These calculated values have been blurred a little, so none is exact

| Compound | Symmetry | System | Theory | Binding energy of the complex formed via Y_Al(0) + v_O(-2) → Y_Al–v_O(-2) [eV] |
|---|---|---|---|---|
| alpha-Al2O3 | R-3c | Y on Al's site next to a vacancy of O | approximate HSE06 | 1.63 |